Task: estimate the ML-r2SCAN meta-GGA result for Fe3Ga3Ge2 (space group Cmmm).
Answer: bulk modulus B0 104 GPa

Task: estimate the ML-r2SCAN meta-GGA result for triclinic Ge6 K2 O15 Ti1 (space group P1).
Answer: predicted bandgap energy 4.01 eV